Machine-learning estimates, not calculations

crystal & theory & remark & result \\
\hline
Nb$_2$C(100) covered by ZrN(100) & ML-estimated r2SCAN+rVV10 & - & separation work 3.35 J/m² \\
C2/m Zn2V2O7(111) on Pnma MoO3(100) & ML-estimated r2SCAN+rVV10 & - & separation work 0.25 J/m² \\
LaRh$_2$(100) covered by LuMg(100) & ML-estimated r2SCAN+rVV10 & - & separation work 3.8 J/m² \\
Si$_2$CN$_4$(100) covered by Ca$_4$Bi$_2$O(001) & ML-estimated r2SCAN+rVV10 & - & separation work 0.95 J/m² \\
YMg(100) covered by Pt(110) & ML-estimated r2SCAN+rVV10 & - & separation work 5.49 J/m² \\
P6422 TaSi2(10-11) on Pnma Ca2Ge(001) & ML-estimated r2SCAN+rVV10 & this method failed a lab check: work of separation & separation work 1.9 J/m² \\
BeO(11$\bar{2}$0) covered by RbNdSe$_2$(10$\bar{1}$4) & ML-estimated r2SCAN+rVV10 & - & separation work 0.47 J/m² \\
Pt(100) covered by VB$_2$(10$\bar{1}$2) & ML-estimated r2SCAN+rVV10 & - & separation work 5.01 J/m² \\
Ag(001)–YSi(010) interface & ML-estimated r2SCAN+rVV10 & this method has passed no lab check, and failed one on pairs that react & ideal work of separation (W$_{sep}$) 1.8 J/m² \\
P4132 Ta3Al2C(100) on P42/mmc PtS(101) & ML-estimated r2SCAN+rVV10 & this method failed a lab check: work of separation & separation work 3.08 J/m² \\
CoPt(101) covered by Zr$_5$Si$_3$(0001) & ML-estimated r2SCAN+rVV10 & - & separation work 3.83 J/m² \\
ferroelectric orthorhombic ZrO$_2$(110) covered by CoGe(100) & ML-estimated r2SCAN+rVV10 & this method failed a lab check: work of separation & separation work 1.75 J/m² \\
YAlO$_3$(001) covered by CdCN$_2$(01$\bar{1}$2) & ML-estimated r2SCAN+rVV10 & - & separation work 1.54 J/m² \\
Ta$_2$B(001) covered by hexagonal C(0001) & ML-estimated r2SCAN+rVV10 & - & separation work 1.09 J/m² \\
SrGa$_2$Te$_4$(010) covered by Cu(111) & ML-estimated r2SCAN+rVV10 & this method failed a lab check: work of separation & separation work 0.82 J/m² \\
Fe(111) covered by NiB(010) & ML-estimated r2SCAN+rVV10 & - & separation work 4.1 J/m² \\